Crystal	Symmetry	System	Theory	Frequency at which the normalised accumulated lattice thermal conductivity reaches 90% [cm^-1]
SrSc4Se7	P42/nmc, #137	at T = 300 K	ML-DFT-r2SCAN	183
Bi2TiO5	P4mm, #99	at T = 300 K	ML-DFT-r2SCAN	400
CaHg8Zn7O16	C2/m	at 300 K	ML-DFT-r2SCAN	131
NiMn4O8	C2/m, #12	at T = 300 K	ML-r²SCAN+U	280
WMoO5	Pcca	at 300 K	ML-r²SCAN+U	243
NaSi2N3	Cmc21	at 300 K	ML-DFT-r2SCAN	358
InCuMoO6	P-31c	at 300 K	ML-DFT-r2SCAN	178
Sr4AcYFe2O12	P1	at 300 K	ML-r²SCAN+U	250
TlEuMo2O8	Pbcn, #60	at T = 300 K	ML-DFT-r2SCAN	357
BiIn2Te4	I4/m, #87	at T = 300 K	ML-r²SCAN+rVV10	61.8
LiTiO(VO4)	Pnma, #62	at T = 300 K	ML-DFT-r2SCAN	372
Pb15MnO17	Pmm2	at 300 K	ML-r²SCAN+rVV10	157
thallium(I) orthovanadate (Tl3VO4)	P63, #173	at T = 300 K	ML-DFT-r2SCAN	135
K4Be3Zn13Sn6P20	C2/m, #12	at T = 300 K	ML-DFT-r2SCAN	115
Rb3Sn3AsP2S15	P-1, #2	at T = 300 K	ML-r²SCAN+rVV10	92
AgCa2GaO4	I-42m	at 300 K	ML-DFT-r2SCAN	267